Learned estimates of DFT results for real and hypothetical materials (not simulated directly).

[ML-RPBE] AuErLa2 (space group Cmcm, No. 63), (010) face: adsorption energy of H by RPBE = -0.7 eV
[ML-hybrid DFT (HSE06)] BaSiO3 (barium metasilicate) (space group Pm-3m, No. 221), (100) face, from the bulk band edges: ionization potential = 5.2 eV
[ML-DFT (r2SCAN)] Rh3Ti (space group I4/mmm, No. 139), (001) face: surface energy = 2.6 J/m2
[ML-r²SCAN with HSE06 band edges] GdB2 on InP(001) (remark: this method failed a lab check; 4f levels left out): electron barrier = 0.1 eV